Crystal, Symmetry, Method, Real part ε1 of the complex permittivity for 633 nm light
Sc3CSe2, "Immm, orthorhombic", ML-r2SCAN, 11
Sc2IrAl8, "P4/mmm, tetragonal", ML-r2SCAN, 3